Estimates for ideal, clean interfaces

C2/m AlNbO4(001)/I-42d CuGaS2(101) | ML-estimated r2SCAN+rVV10 | ideal work of separation (W_sep): 0.4 J m⁻²
I4/mcm Ir3Si(110)/I4/mmm In(001) | ML-estimated r2SCAN+rVV10 | ideal work of separation (W_sep): 3.6 J m⁻²
Fm-3m LaMg3(110) on R-3m PdCoO2(01-12) | ML-estimated r2SCAN+rVV10 | ideal work of separation (W_sep): 3 J m⁻²
I-42d CaGeN2(001)/Pm-3m SrTiO3(100) | ML-estimated r2SCAN+rVV10 | ideal work of separation (W_sep): 2.5 J m⁻²
Cmcm Hf3AlN(010) on P-6m2 TaN(11-20) | ML-estimated r2SCAN+rVV10 | ideal work of separation (W_sep): 4 J m⁻²
I4_1md TaP(101)/P6_3/mmc Ti2AlN(0001) | ML-estimated r2SCAN+rVV10 | ideal work of separation (W_sep): 4.5 J m⁻²
Im-3m Fe(100) on P63/mmc Zn(0001) | ML-estimated r2SCAN+rVV10 | ideal work of separation (W_sep): 3.4 J m⁻²
Fm-3m CeO2(111) on I-42d SiO2(101) | ML-estimated r2SCAN+rVV10 | ideal work of separation (W_sep): 2.2 J m⁻²